Surrogate-model predictions

ML-estimated r2SCAN+rVV10 predicts that Zr5Si3(0001) deposited on ScTe(10-10) has a work of separation of 1.4 J/m².

ML-estimated r2SCAN+rVV10 gives Ni2Si(100) deposited on TaS3(10-1) a work of separation of 1.5 J/m².

ML-estimated r2SCAN+rVV10 predicts that NbSb2(20-1) deposited on SrHg(111) has a work of separation of 1.4 J/m².

ML-estimated r2SCAN+rVV10 gives Fm-3m Co2MnAl(110) on Fm-3m Ir2P(110) a work of separation of 4.6 J/m².

ML-estimated r2SCAN+rVV10 gives Nb2AlC(0001) deposited on BaNb7O9(001) a work of separation of 2.3 J/m².

ML-estimated r2SCAN+rVV10 predicts that Ni2In3(10-10) deposited on ZrGe(010) has a work of separation of 2.5 J/m².

ML-estimated r2SCAN+rVV10 gives Li(110) deposited on BaZrO3(100) (remark: this method failed a lab check: work of separation) a work of separation of 1.1 J/m².

ML-estimated r2SCAN+rVV10 predicts that P63/mmc Tc(10-11) on R-3m KLaO2(0001) (remark: this method failed a lab check: work of separation) has a work of separation of 0.5 J/m².